These calculated values have been blurred a little, so none is exact

Compound  Symmetry  Case  Method  Remark  Result
germanium  -  1NN complex of a single Ge vacancy with Ga at a site normally held by Ge  approximate HSE06  -  energy lowering upon pairing, Ga_Ge(-1) + v_Ge(-2) → Ga_Ge–v_Ge(-3) -0.2 eV
zinc-blende ZnS  -  nearest-neighbour configuration of a vacancy left by a missing Zn atom and the V_Zn defect  approximate HSE06  v_Zn–v_Zn can rearrange into a lower defect  complex binding energy for total charge -3 -0.52 eV
2H-WS2  -  sulfur vacancy paired with an extra, interstitial hydrogen atom  approximate HSE06  -  binding energy (positive if they attract) (v_S(0) + H_i(0) → v_S–H_i(0)) 2.14 eV
zincite (ZnO)  -  single Li atom replacing Zn directly beside a single Mg atom replacing Zn  approximate HSE06  Li_Zn probably holds its hole too weakly here  Fermi-level-dependent binding energy at the conduction band's bottom -0.08 eV
bixbyite In2O3  Ia-3  vacancy on the O sublattice adjacent to a vacant O site  approximate HSE06  -  energy released by the reaction v_O(+2) + v_O(+2) → v_O–v_O(+4) -1.34 eV
HfO2  Pca21  C on O's site next to Ti on Hf's site  approximate HSE06  the host may rearrange around C_O–Ti_Hf(+4); the host may rearrange around C_O(+4)  binding energy (positive if they attract) (C_O(+4) + Ti_Hf(0) → C_O–Ti_Hf(+4)) 1.16 eV
α-quartz SiO2  -  Al on Si's site next to Al on Si's site  approximate HSE06  -  energy lowering upon pairing, Al_Si(-1) + Al_Si(0) → Al_Si–Al_Si(-1) 0.18 eV
bulk 2H-MoS2  -  vacancy left by a missing S atom and Nb substituting for Mo side by side  approximate HSE06  -  binding energy associated with Nb_Mo(-1) + v_S(0) → Nb_Mo–v_S(-1) 0.15 eV
Cu2O  Pn-3m  Cl atom occupying an O site paired with a H interstitial  approximate HSE06  the host may rearrange around Cl_O(-1)  fixed-charge binding energy for Cl_O(-1) + H_i(0) → Cl_O–H_i(-1) 1.47 eV
wurtzite BeO  P63mc  Li on Be's site next to Li on Be's site  approximate HSE06  -  fixed-charge binding energy (q = 0) 0.03 eV
α-Al2O3  -  F on O's site next to a vacancy of Al  approximate HSE06  the host may rearrange around F_O–v_Al(+1); v_Al can rearrange into a lower defect  binding energy for F_O(+1) + v_Al(0) → F_O–v_Al(+1) 1.22 eV
zinc-blende CdTe  -  P_Te-H_i complex  approximate HSE06  -  binding energy, neutral complex from neutral partners 3.26 eV
C  Fd-3m  Al substituting for C immediately neighbouring one Mg atom in place of a host C atom  approximate HSE06  -  pair binding energy at total charge +1 3.96 eV
Hf0.5Zr0.5O2 in hafnia's polar orthorhombic form, with Hf and Zr in alternate (001) planes  -  complex of nitrogen in place of one oxygen atom and titanium substituting for hafnium  approximate HSE06  -  stabilization energy of the pair in N_O(-1) + Ti_Hf(-1) → N_O–Ti_Hf(-2) 0 eV
zinc-blende GaAs  F-43m  In on Ga's site next to Se on As's site  approximate HSE06  -  binding energy (Fermi level at the conduction band's bottom) 0.07 eV
4H-SiC  -  interstitial H atom in the first coordination shell of Al on the Si sublattice  approximate HSE06  -  energy lowering upon pairing, Al_Si(-1) + H_i(-1) → Al_Si–H_i(-2) -0.55 eV
wurtzite AlN  P63mc  complex of substitutional O on the N sublattice and Si substituting for Al  approximate HSE06  -  stabilization energy of the pair in O_N(+1) + Si_Al(+1) → O_N–Si_Al(+2) -1.25 eV
α-SnO  P4/nmm  complex of substitutional Na on the Sn sublattice and a vacancy on the O site  approximate HSE06  -  charge-neutral pair binding energy 0.63 eV
2H-WSe2  P63/mmc  P_Se-Ta_W complex  approximate HSE06  -  binding energy (attraction positive) for P_Se(-1) + Ta_W(-1) → P_Se–Ta_W(-2) -0.67 eV
bixbyite Sc2O3  -  fluorine substituting for oxygen paired with a hydrogen interstitial  approximate HSE06  -  association energy for F_O(-1) + H_i(-1) → F_O–H_i(-2) -0.25 eV
rhombohedral LaAlO3  -  Hf on Al's site next to Sr on La's site  approximate HSE06  -  binding energy for E_F pinned at mid-gap 0.32 eV
zinc-blende ZnSe  F-43m  Li_Zn substitutional defect adjacent to an empty Zn lattice site  approximate HSE06  Li_Zn–v_Zn can rearrange into a lower defect; the host may rearrange around v_Zn(+1)  fixed-charge binding energy for Li_Zn(-1) + v_Zn(+1) → Li_Zn–v_Zn(0) 0.47 eV
β-Si3N4  -  nearest-neighbor pair of a Si atom occupying a N site and P replacing a Si atom  approximate HSE06  P_Si–Si_N(0) can rearrange into a lower defect; P_Si–Si_N can rearrange into a lower defect  neutral-state association energy 5.01 eV
beta-Ga2O3  -  Ge at a site normally held by Ga in the first coordination shell of Zr occupying one Ga site  approximate HSE06  -  pair binding energy at total charge +2 -0.58 eV